Formula & Space group & Functional & ⟨ħω_LO⟩ [meV] \\
\hline
LaYTiCdO6 & P-1 & ML-DFT (r2SCAN) & 66.7 \\